# Predictions of a model fitted to DFT for possibly hypothetical materials

We ran ML-r2SCAN meta-GGA on monoclinic TbTa₃As₄ (space group Pm) and found that its formation energy is -0.79 eV/atom.
When Co₅₇W₁₃B₁₃P₁₇ glass is calculated with ML-r2SCAN meta-GGA (remark: a learned potential made the glass), the formation energy is -0.07 eV/atom.
When tetragonal Hf₃SnO₈ (space group I4̄2m) is calculated with ML-DD-r2SCANH with spin-orbit coupling, the predicted band gap is 6.59 eV.
When R3̄m Bi(011̄2) deposited on Pnma Ca₂Si(100) is calculated with ML-r2SCAN+rVV10 (remark: this method failed a lab check), the work of separation is 1.10 J/m².
We ran ML-HSE06 hybrid DFT on amorphous (SiO₂)₀.₆₀₁(Sc₂O₃)₀.₂₃₁(Al₂O₃)₀.₁₆₈ (remark: a learned potential made the glass) and found that its predicted gap with tail states is 5.56 eV.
We ran ML-r2SCAN meta-GGA on the (11-20) surface of ScNb2Tc2 (space group R-3m) and found that its adsorption energy of H by r2SCAN is -1.14 eV.
When P6₃/mmc Ti(0001) on top of F4̄3m NbFeSb(100) is calculated with ML-r2SCAN+rVV10 with HSE06 band edges (remark: this method failed a lab check), the electron barrier is 0.47 eV.
We ran ML-r2SCAN with HSE06's shift on amorphous Ca₀.₄Al₀.₃₄Si₀.₂₆O₁.₀₉₄N₀.₂₂₄ (remark: a learned potential made the glass; this method failed a lab check) and found that its predicted Tauc gap is 5.03 eV.
We ran ML-r2SCAN with HSE06 band edges on interstitial O in P9H14C9N2O (space group C2/c) (in the growth that favours it most) (remark: further charges may be stable) and found that its formation energy with Fermi level in mid gap is 1.56 eV.
We ran ML-HSE06 hybrid DFT on a nitrogen-on-sulfur substitution in orthorhombic TlGeS₂ (space group Pnma) (remark: further charges may be stable) and found that its transition level above valence band (0/-1) is 0.53 eV.
When the orthorhombic Ca₅GeP₂(101) surface (space group Pnma) is calculated with ML-r2SCAN+rVV10, the surface energy is 0.87 J/m2.
We ran an ML model of the study of a defect (r2SCAN+rVV10, against HSE06's band edges, with one trapped carrier's self-interaction removed) on a selenium-on-arsenic substitution in orthorhombic Sr₃AlAs₃ (space group Pnma) (remark: further charges may be stable) and found that its defect's formation energy in mid-gap, under the growth that favours it is 0.41 eV.
We ran ML-r2SCAN+U+rVV10 on monoclinic V₃(O₂)F₁₃ (space group C2) and found that its predicted band gap is 1.85 eV.
When Fm3̄m Pt(100) on top of I4̄2d CuGaS₂(101) is calculated with ML-r2SCAN+rVV10 with HSE06 band edges (remark: this method failed a lab check), the electron barrier is 1.31 eV.
When monoclinic Ba₂LaV₃O₁₁ (space group P2₁/c) is calculated with ML-r2SCAN+U, the predicted band gap is 3.93 eV.
We ran ML-r2SCAN meta-GGA on a pair of Na_Nb and Nb_Na antisite defects in trigonal Na₃Nb₂O₄ (space group P3̄m1) (charge: 0) and found that its energy to exchange two nearby atoms is 3.64 eV.